- Al₀.₃₇₅Ga₀.₆₂₅As₀.₃₁₂₅P₀.₃₇₅Sb₀.₃₁₂₅/Ge heterostructure, (001) orientation, at the in-plane lattice constant of Ge: ML-HSE06 + SOC (remark: this method failed a lab check) CBO (Ge − Al₀.₃₇₅Ga₀.₆₂₅As₀.₃₁₂₅P₀.₃₇₅Sb₀.₃₁₂₅) -0.2 eV
- Si0.75Ge0.25/Si0.90625Ge0.09375 on Ge(110): ML-HSE06 + SOC (remark: this method failed a lab check) CBO (Si₀.₉₀₆₂₅Ge₀.₀₉₃₇₅ − Si₀.₇₅Ge₀.₂₅) -0.1 eV
- InAsP (P content 37.5%)/AlAsSb (Sb content 43.75%) heterostructure, (110) orientation, at the in-plane lattice constant of InP: ML-HSE06 + SOC (remark: this method failed a lab check) CBO (AlAs₀.₅₆₂₅Sb₀.₄₃₇₅ − InAs₀.₆₂₅P₀.₃₇₅) 0.8 eV
- AlP0.3125Sb0.6875/InAs on In0.875Al0.125As(001): ML-HSE06 + SOC (remark: this method failed a lab check) CBO (InAs − AlP₀.₃₁₂₅Sb₀.₆₈₇₅) -1.0 eV
- Ge/SiGe (Ge content 62.5%) heterostructure, (001) orientation, at the in-plane lattice constant of Si₀.₁₈₇₅Ge₀.₈₁₂₅: ML-HSE06 + SOC (remark: this method failed a lab check) CBO (Si₀.₃₇₅Ge₀.₆₂₅ − Ge) -0.2 eV
- Si₀.₇₁₈₇₅Ge₀.₂₁₈₇₅Sn₀.₀₆₂₅/Si heterostructure, (110) orientation, at the in-plane lattice constant of Si₀.₇₅Ge₀.₂₅: ML-HSE06 + SOC (remark: this method failed a lab check) CBO (Si − Si₀.₇₁₈₇₅Ge₀.₂₁₈₇₅Sn₀.₀₆₂₅) -0.1 eV
- InAlP (In content 62.5%)/GaAsSb (Sb content 81.25%) heterostructure, (001) orientation, at the in-plane lattice constant of InP: ML-HSE06 + SOC (remark: this method failed a lab check) CBO (GaAs₀.₁₈₇₅Sb₀.₈₁₂₅ − In₀.₆₂₅Al₀.₃₇₅P) -0.1 eV
- ZnTe/HgCdTe (Hg content 37.5%) heterostructure, (001) orientation, at the in-plane lattice constant of CdTe: ML-HSE06 + SOC (remark: this method failed a lab check) CBO (Hg₀.₃₇₅Cd₀.₆₂₅Te − ZnTe) -0.8 eV
- In₀.₀₆₂₅Ga₀.₉₃₇₅As₀.₁₂₅P₀.₈₇₅/In₀.₇₅Al₀.₂₅As₀.₅P₀.₅ heterostructure, (110) orientation, at the in-plane lattice constant of InP: ML-HSE06 + SOC (remark: this method failed a lab check) CBO (In₀.₇₅Al₀.₂₅As₀.₅P₀.₅ − In₀.₀₆₂₅Ga₀.₉₃₇₅As₀.₁₂₅P₀.₈₇₅) 0.2 eV
- In₀.₃₁₂₅Al₀.₀₆₂₅Ga₀.₆₂₅As/In₀.₄₃₇₅Al₀.₅₆₂₅As₀.₃₇₅P₀.₆₂₅ heterostructure, (001) orientation, at the in-plane lattice constant of Al₀.₅₆₂₅Ga₀.₄₃₇₅As: ML-HSE06 + SOC (remark: this method failed a lab check) CBO (In₀.₄₃₇₅Al₀.₅₆₂₅As₀.₃₇₅P₀.₆₂₅ − In₀.₃₁₂₅Al₀.₀₆₂₅Ga₀.₆₂₅As) 0.4 eV
- Si/In0.1875Al0.5Ga0.3125P on Si(110): ML-HSE06 + SOC (remark: this method failed a lab check) CBO (In₀.₁₈₇₅Al₀.₅Ga₀.₃₁₂₅P − Si) 0.2 eV
- ZnSTe (Te content 93.75%)/In₀.₈₁₂₅Al₀.₁₈₇₅As₀.₁₂₅P₀.₅₆₂₅Sb₀.₃₁₂₅ heterostructure, (110) orientation, at the in-plane lattice constant of GaSb: ML-HSE06 + SOC (remark: this method failed a lab check) CBO (In₀.₈₁₂₅Al₀.₁₈₇₅As₀.₁₂₅P₀.₅₆₂₅Sb₀.₃₁₂₅ − ZnS₀.₀₆₂₅Te₀.₉₃₇₅) -0.9 eV
- Ge/GaAsSb (Sb content 93.75%) heterostructure, (001) orientation, at the in-plane lattice constant of GaAs: ML-HSE06 + SOC (remark: this method failed a lab check) CBO (GaAs₀.₀₆₂₅Sb₀.₉₃₇₅ − Ge) 0.1 eV
- InGaAs (In content 25%)/In₀.₂₅Al₀.₇₅As₀.₃₇₅Sb₀.₆₂₅ heterostructure, (001) orientation, at the in-plane lattice constant of InP: ML-HSE06 + SOC (remark: this method failed a lab check) CBO (In₀.₂₅Al₀.₇₅As₀.₃₇₅Sb₀.₆₂₅ − In₀.₂₅Ga₀.₇₅As) 0.9 eV
- AlAsSb (Sb content 25%)/In₀.₆₈₇₅Ga₀.₃₁₂₅As₀.₃₁₂₅P₀.₆₈₇₅ heterostructure, (001) orientation, at the in-plane lattice constant of GaP: ML-HSE06 + SOC (remark: this method failed a lab check) CBO (In₀.₆₈₇₅Ga₀.₃₁₂₅As₀.₃₁₂₅P₀.₆₈₇₅ − AlAs₀.₇₅Sb₀.₂₅) 0.2 eV
- CdSeTe (Te content 25%)/Hg₀.₄₃₇₅Cd₀.₁₂₅Mg₀.₄₃₇₅Se heterostructure, (001) orientation, at the in-plane lattice constant of InP: ML-HSE06 + SOC (remark: this method failed a lab check) CBO (Hg₀.₄₃₇₅Cd₀.₁₂₅Mg₀.₄₃₇₅Se − CdSe₀.₇₅Te₀.₂₅) -0.2 eV